{"compound": "rhombohedral Al₂LiO₆Ta", "space_group": "R3, rhombohedral", "method": "ML-r²SCAN", "highest polar LO phonon frequency [cm-1]": 860}
{"compound": "Sr3(AlO3)P", "space_group": "P63/mmc", "method": "ML-r²SCAN", "highest polar LO phonon frequency [cm-1]": 817}